Output of a DFT surrogate for known or invented materials:

Calculations on C1 Co2 Mg1 Ru1 (space group P4/mmm, #123) with ML-r²SCAN yield a shear elastic modulus of 103 GPa.
With ML-r²SCAN+rVV10, we obtain for glassy Ti0.52Ta0.25Hf0.15Zr0.08O2.125 (remark: a learned potential made the glass) a ρ of 6.1 g cm⁻³.
With ML-r²SCAN, we obtain for Ga3Pt on amorphous SiO2 (remark: a learned potential made the glass) an unrelaxed interfacial separation energy per unit area of 0.1 J/m^2.
Calculations on Ag4 As2 Nb4 Se13 (space group Pm, #6) with ML-r²SCAN+rVV10 yield a shear elastic modulus of 18 GPa.
Calculations on the (0001) surface of Sm2Ir3Zn (space group R-3m) with ML-r²SCAN yield a surface energy of 1.6 J/m^2.
Calculations on Rh1 Te2 Ti6 (space group P-62m, #189) with ML-r²SCAN yield a plasma energy of 2.7 eV.
Calculations on the RbHgF3(100) (Pm-3m)/Bi2O2Se(103) (I4/mmm) heterointerface with ML-r²SCAN+rVV10 with HSE06 band edges yield a valence band offset E_v(RbHgF3) − E_v(Bi2O2Se) of -1.2 eV.
With an ML model of a dielectric-dependent hybrid + SOC, we obtain for the interface of Bi0.5Y0.5ScO3 with KNb0.5Ta0.5O3 grown on NaTaO3(001) (remark: this method failed a lab check) a valence band offset E_v(Y0.5Bi0.5ScO3) − E_v(KTa0.5Nb0.5O3) of 1.2 eV.
Calculations on La3 O6 Rh1 (space group R-3, #148) with ML-r²SCAN yield a hole mass of 8 m_0.
With ML-GGA-PBEsol, we obtain for Au3 Co1 (space group Fm-3m, #225) a ρ(300 K) of 12 micro-ohm cm.
With ML-r²SCAN+rVV10, we obtain for F28 K3 Rb1 Sb8 (space group P21/c, #14) a heat of formation of -2.7 eV per atom.
Calculations on Fm-3m LiI(100) on P63/mmc MnTe(10-10) with ML-r²SCAN+rVV10 with HSE06 band edges yield a valence band offset E_v(LiI) − E_v(MnTe) of -1.0 eV.
With ML-r²SCAN+rVV10 with HSE06 band edges, we obtain for a film of Cr2AlC(0001) (P63/mmc) on GdTaO4(010) (P2/c) (remark: this method failed a lab check; 4f levels left out) an E_c − E_F at the interface of 1.3 eV.
With ML-r²SCAN+rVV10 with HSE06 band edges, we obtain for monolayer PbI2 on TiN(110) (remark: this method failed a lab check) an E_c − E_F at the interface of 0.6 eV.
With ML-r²SCAN+rVV10 with HSE06 band edges, we obtain for a Sb-on-Si antisite defect (Sb_{Si}) in Al4 Sb2 Si1 Te1 (space group I-42m, #121) (growth conditions giving the lowest defect formation energy) (remark: further charges may be stable) a defect formation energy at mid-gap of 0.3 eV.
With ML-r²SCAN, we obtain for Al1 Ca1 O4 Rh1 (space group Pbam, #55) a predicted energy gap of 1.9 eV.
With ML-r²SCAN, we obtain for amorphous Si63In37 oxide (remark: a learned potential made the glass) a static dielectric constant ε_0 of 7.4.
With ML-r²SCAN+rVV10, we obtain for the (11-20) surface of CeNdOsI (space group R3m) a vacuum work function of 3.1 eV.
With ML-HSE06 + SOC, we obtain for GaAs/Al0.9375Ga0.0625As0.9375P0.0625 on Al0.75Ga0.25As(001) (remark: this method failed a lab check) a conduction band offset E_c(Al0.9375Ga0.0625As0.9375P0.0625) − E_c(GaAs) of 0.1 eV.
Calculations on β-In0.25Ga1.75O3/β-Al0.75In0.5Ga0.75O3 on β-Al0.25Ga1.75O3(010) with an ML model of a dielectric-dependent hybrid + SOC (remark: this method failed a lab check) yield a conduction band offset E_c(β-Al0.75In0.5Ga0.75O3) − E_c(β-In0.25Ga1.75O3) of 0.2 eV.
Calculations on the (11-3) facet of Ni1 O6 Ti1 Y2 (space group P21/c, #14) with ML-r²SCAN+U yield a surface energy of 1.4 J/m^2.
With ML-r²SCAN+rVV10 with HSE06 band edges, we obtain for the Ag3PS4(100) (Pmn21)/WSe2(0001) (P63/mmc) heterointerface a valence band offset E_v(Ag3PS4) − E_v(WSe2) of -0.7 eV.
With ML-r²SCAN+U+rVV10, we obtain for Cl3 Rb1 V1 (space group P63/mmc, #194) a m_e* of 7 m_0.
With ML-r²SCAN with HSE06 band edges, we obtain for a missing N atom (v_{N}) in Al1 In2 N3 (space group Imm2, #44) (growth conditions giving the lowest defect formation energy) (remark: further charges may be stable) a defect formation energy at mid-gap of 0.4 eV.